| crystal | space group | case | method | remark | result |
|---|---|---|---|---|---|
| triclinic YNb<sub>2</sub>Ga | P1, No. 1 | pair of Nb_Ga and Ga_Nb antisite defects, charge: 0 | ML-r²SCAN | - | E<sub>f</sub> (close antisite pair) 1.02 eV |
| orthorhombic Sr<sub>3</sub>Li<sub>4</sub>SiSnN<sub>6</sub> | P2<sub>1</sub>2<sub>1</sub>2<sub>1</sub>, No. 19 | - | ML-r²SCANh | - | ε(0) 15.5 |
| cubic Pd | Fm-3m, No. 225 | single cobalt impurity atom | ML-r²SCAN | - | ΔH<sub>sol</sub> (elemental solute reference) -0.13 eV |
| In<sub>0.375</sub>Ga<sub>0.625</sub>As<sub>0.75</sub>P<sub>0.25</sub>/AlAsP (31.25% P), coherently strained to (001)-oriented Al<sub>0.625</sub>Ga<sub>0.375</sub>As | - | - | ML-HSE06 with spin–orbit coupling | this method failed a lab check | valence band offset of In<sub>0.375</sub>Ga<sub>0.625</sub>As<sub>0.75</sub>P<sub>0.25</sub> with respect to AlAs<sub>0.6875</sub>P<sub>0.3125</sub> 0.67 eV |
| orthorhombic FePt<sub>31</sub>S<sub>32</sub>(010) | Immm, No. 71 | - | ML-r²SCAN | - | ionization potential 5.58 eV |
| orthorhombic KThReN<sub>4</sub> | Cmcm, No. 63 | - | ML-r²SCAN | - | effective mass of holes 2.23 m₀ |
| Ti6CuZn5 | Cmmm | - | ML-r²SCAN | - | electrical resistivity at 300 K 51 μΩ·cm |
| zeta-Nb<sub>4</sub>C<sub>3</sub> | - | - | ML-r²SCAN | - | predicted VBM–CBM gap 0.00 eV |